tetragonal TbPO4 (space group I41/amd, #141), Mg substitutional on Tb (Mg_Tb) by ML-r2SCAN with HSE06 band edges (remark: further charges may be stable; 4f levels left out) -> acceptor ionization energy (0/−) 1.3 eV
KS2O3 (space group Cc), F on O's site by ML-r2SCAN with HSE06 band edges (remark: further charges may be stable) -> acceptor ionization energy (0/−) 2.6 eV
monoclinic C18H6F6N2O4 (space group P21/c, #14), S substitutional on F (S_F) by ML-HSE06 hybrid DFT (remark: further charges may be stable) -> acceptor ionization energy (0/−) 1.9 eV
cubic ordered Cs0.5K0.5BH2F2 (space group P-43m, #215), B self-interstitial (B_i) by ML-DD-RSH-CAM (remark: further charges may be stable) -> acceptor ionization energy (0/−) 8.5 eV
orthorhombic Er2HfS5 (space group Pnma, #62), Nb substitutional on Hf (Nb_Hf) by ML-HSE06 hybrid DFT (remark: further charges may be stable; 4f levels left out) -> acceptor ionization energy (0/−) 1.8 eV
Na4Pt3VO8 (space group C2/m), Na vacancy by ML-r2SCAN with HSE06 band edges (remark: further charges may be stable) -> acceptor ionization energy (0/−) 0.6 eV
Ca4Si2O7F2 (space group P21/c), Al on Si's site by ML-r2SCAN with HSE06 band edges (remark: further charges may be stable) -> acceptor ionization energy (0/−) 1.5 eV
Tl3Re2OCl10 (space group I4/mmm), interstitial Cl by ML-HSE06 hybrid DFT (remark: further charges may be stable) -> acceptor ionization energy (0/−) 0.9 eV
SrSi7N10 (space group Pc), Li on Sr's site by ML-HSE06 hybrid DFT (remark: further charges may be stable) -> acceptor ionization energy (0/−) 0.7 eV
Fe4SiO8 (space group C2/m), interstitial Si by ML-r2SCAN with HSE06 band edges (remark: further charges may be stable) -> acceptor ionization energy (0/−) 3.0 eV
Li5NbO5 (space group C2/m), N on O's site by ML-r2SCAN with HSE06 band edges (remark: further charges may be stable) -> acceptor ionization energy (0/−) 1.6 eV
Hf2FePtBi2 (space group I-42d), F on Pt's site by ML-HSE06 hybrid DFT (remark: further charges may be stable) -> acceptor ionization energy (0/−) 1.0 eV
tetragonal ordered CuGa0.5Al0.5Se2 (space group I-42m, #121), N substitutional on Se (N_Se) by ML-HSE06 hybrid DFT (remark: further charges may be stable) -> acceptor ionization energy (0/−) 0.3 eV
orthorhombic Nd2MoO6 (space group P212121, #19), vacancy on the O sublattice (V_O) by ML-HSE06 hybrid DFT (remark: further charges may be stable; 4f levels left out) -> acceptor ionization energy (0/−) 3.9 eV
monoclinic Sc2VTe4 (space group Cm, #8), vacancy on the Sc sublattice (v_Sc) by ML-HSE06 hybrid DFT (remark: further charges may be stable) -> acceptor ionization energy (0/−) 0.1 eV
NdScO3 (space group Pnma), Mg on Sc's site by ML-r2SCAN with HSE06 band edges (remark: further charges may be stable; 4f levels left out) -> acceptor ionization energy (0/−) 0.7 eV